Compound; Symmetry; Case; Method; Result
Mn2SnGe; P-1; (011) surface; ML-r2SCAN; electron work function 4.37 eV
YTaS₄; P4mm, tetragonal; -; ML-r²SCAN+rVV10; predicted Eg 0.06 eV